## Mg2HgTe3 in Cc, F on Te's site, in the growth that favours it most
ML-r2SCAN+rVV10 with HSE06 band edges results
remark: further charges may be stable
formation energy (E$_{F}$ = E$_{g}$/2): 1.60 eV

## ZrTe$_{4}$ in I4$_{1}$/a, tetragonal, tellurium vacancy, optimal growth conditions for forming the defect
ML-r2SCAN+rVV10 with HSE06 band edges results
remark: further charges may be stable
formation energy (E$_{F}$ = E$_{g}$/2): 1.12 eV

## Ag$_{2}$HgSnS$_{4}$ in I-42m, tetragonal, tin vacancy, optimal growth conditions for forming the defect
ML-r2SCAN+rVV10 with HSE06 band edges results
remark: further charges may be stable
formation energy (E$_{F}$ = E$_{g}$/2): 2.09 eV

## ordered CuIn$_{0.5}$Al$_{0.5}$Te$_{2}$ in I-4, tetragonal, boron on the copper site
an ML model of the study of a defect (r2SCAN+rVV10, against HSE06's band edges) results
remark: further charges may be stable
defect formation energy E$_{f}$ (E$_{F}$ at midgap, most favorable chemical potentials): 2.71 eV

## K$_{6}$Mo$_{2}$O$_{9}$ in P-3m1, trigonal, native oxygen interstitial, optimal growth conditions for forming the defect
ML-r2SCAN with HSE06 band edges results
remark: further charges may be stable
formation energy (E$_{F}$ = E$_{g}$/2): 1.59 eV

## ordered CdSe$_{0.75}$S$_{0.25}$ in Pmn2$_{1}$, orthorhombic, antimony on the selenium site
an ML model of the study of a defect (r2SCAN+rVV10, against HSE06's band edges, with one trapped carrier's self-interaction removed) results
remark: further charges may be stable
defect formation energy E$_{f}$ (E$_{F}$ at midgap, most favorable chemical potentials): 1.29 eV

## Bi$_{2}$Ti$_{2}$O$_{7}$ in Cc, monoclinic, cobalt on the titanium site, optimal growth conditions for forming the defect
ML-r2SCAN with HSE06 band edges results
remark: further charges may be stable
formation energy (E$_{F}$ = E$_{g}$/2): 0.36 eV

## Y2W3O12 in P-1, W on Y's site, in the growth that favours it most
ML-r2SCAN with HSE06 band edges results
remark: further charges may be stable
formation energy (E$_{F}$ = E$_{g}$/2): 1.07 eV

## skutterudite IrSb$_{3}$, interstitial hydrogen
an ML model of the study of a defect (r2SCAN+rVV10, against HSE06's band edges) results
remark: further charges may be stable
defect formation energy E$_{f}$ (E$_{F}$ at midgap, most favorable chemical potentials): 1.39 eV

## La$_{4}$YN$_{5}$ in I4, tetragonal, neodymium on the yttrium site, optimal growth conditions for forming the defect
ML-r2SCAN with HSE06 band edges results
remark: further charges may be stable
formation energy (E$_{F}$ = E$_{g}$/2): -0.04 eV

## ordered AgIn$_{0.5}$Ga$_{0.5}$TeS in C2, monoclinic, tellurium vacancy, optimal growth conditions for forming the defect
ML-r2SCAN+rVV10 with HSE06 band edges results
remark: further charges may be stable
formation energy (E$_{F}$ = E$_{g}$/2): 1.70 eV

## La$_{3}$Pm$_{4}$YSn$_{4}$O$_{20}$ in P4/mbm, tetragonal, native oxygen interstitial, optimal growth conditions for forming the defect
ML-r2SCAN with HSE06 band edges results
remark: further charges may be stable
formation energy (E$_{F}$ = E$_{g}$/2): 1.16 eV

## NiO2 in P-3m1, N on O's site
an ML model of the study of a defect (r2SCAN+rVV10, against HSE06's band edges) results
remark: further charges may be stable
defect formation energy E$_{f}$ (E$_{F}$ at midgap, most favorable chemical potentials): 4.58 eV

## Zn$_{2}$GaO$_{2}$N in Cmc2$_{1}$, orthorhombic, interstitial hydrogen
an ML model of the study of a defect (r2SCAN, against HSE06's band edges) results
remark: further charges may be stable
defect formation energy E$_{f}$ (E$_{F}$ at midgap, most favorable chemical potentials): 0.50 eV

## ScTaCo$_{2}$Sb$_{2}$ in I-42d, tetragonal, iron on the cobalt site
an ML model of the study of a defect (r2SCAN, against HSE06's band edges) results
remark: further charges may be stable
defect formation energy E$_{f}$ (E$_{F}$ at midgap, most favorable chemical potentials): 0.64 eV

## C$_{16}$H$_{14}$BaO$_{8}$ in C2/c, monoclinic, calcium on the barium site, optimal growth conditions for forming the defect
ML-r2SCAN with HSE06 band edges results
remark: further charges may be stable
formation energy (E$_{F}$ = E$_{g}$/2): 0.52 eV